(010) Ba<sub>3</sub>Rh<sub>2</sub>Bi<sub>3</sub> surface in Cmcm; an ML model of the study of adsorption in HSE06 (starting from r2SCAN's structures); HSE06 ΔE<sub>ads</sub>(H) -0.6 eV